ML-r2SCAN+rVV10 with HSE06 band edges predicts that Fe on Y's site in BaYAgSe3 (space group Cmcm) (in the growth that favours it most) (remark: further charges may be stable) has a defect formation enthalpy with the Fermi energy at midgap of 1.01 eV.